rubidium aluminate [Fd-3m] by ML-r2SCAN shifted to the HSE06 gap => Abbe number Vd 57.5
Ca2CuIn [R-3m] by ML-r2SCAN+rVV10 => minimum unscreened ħω_p over polarizations 3.60 eV